Estimated by a model fitted to DFT

According to surrogate r²SCAN+rVV10, Sr-terminated orthorhombic perovskite-structured SrSnO3(010) covered by La(111) (remark: this method failed a lab check: a work of adhesion's change between two substrates) has a work of separation of 1.44 J/m².